Estimates for ideal, clean interfaces

Q: What does surrogate r2SCAN+rVV10 give for C2/c BiVO4(010) on P-3m1 CaCd2P2(0001)?
A: The work of separation is 0.76 J/m².

Task: estimate the surrogate r2SCAN+rVV10 result for orthorhombic Ti3B4 (001)/orthorhombic Ag3Sn (001).
Answer: work of separation 2.53 J/m²